However they are worded, all statements below give machine-learned estimates of the named method's results, not calculations or measurements. Some random noise has been added.

Modelling the Ru2Si/SiGe(110) interface with the Ti_i defect (remark: an idealized interface) with ML-r2SCAN, one finds that the best-site segregation energy (interface minus semiconductor interior) is about -2.1 eV.
The ML-r2SCAN prediction for the relaxed separation energy per unit area of TiAl(101) bonded to Al-ended 211 MAX-type V2AlC(0001) with 11.9 atoms of F per square nanometre in between (remark: not checked against measurements) is 0.4 J/m².
For the pair binding strength (energy by which the neutral pair lies below its separate neutral constituents) for a defect pair in SiC (P63mc) with the Cr_i defect next to Cu occupying one Si site, the ML-HSE06 value is about 4.44 eV.
Using ML-HSE06, we find that the pair binding energy for the first-neighbour pair formed by interstitial Au and Mn on the Ga sublattice in GaAs (F-43m) (remark: all defects neutral) is 0.9 eV.
For the Cr_i defect at the plane of contact between TiGe2 and Si(111) (remark: an idealized interface), the ML-r2SCAN solute segregation energy (energy with the dopant at its preferred interface site less that with it in the semiconductor) is -1.6 eV.
Using ML-r2SCAN, we find that the solute segregation energy (energy with the dopant at its preferred interface site less that with it in the semiconductor) for a substitutional Bi atom at the interface of Ge(001) with an overlayer of Sc5Si3 (Mn5Si3 type) (remark: an idealized interface) is -1.70 eV.
Applied to Sr occupying one Ga site paired with an extra B atom between lattice sites at nearest-neighbour distance in GaP, ML-HSE06 gives the binding energy (neutral pair relative to its separate neutral parts, positive if bound) as 2.2 eV.
In this work, the relaxed film-substrate work of separation for a layer of Ag(111) on a substrate of TaN(001) (rock salt structure) with 11.3 S atoms per square nanometre sandwiched between them (remark: this method has passed no lab check, and failed one on pairs that react) at the ML-r2SCAN+rVV10 level is 1.41 J/m².
ML-r2SCAN predicts the segregation energy (energy change on moving the dopant from inside the semiconductor to its most stable interface site) for B at an interstitial site at the plane of contact between CaAl2 (relaxed from COD 1010450) and Si(111) (remark: an idealized interface) to be -2.3 eV.
The ML-HSE06 data give the binding energy of the added interstitial for a single Pd interstitial added to a monovacancy with four Te substituted in its first shell in germanium (remark: all defects neutral) as 0.6 eV.
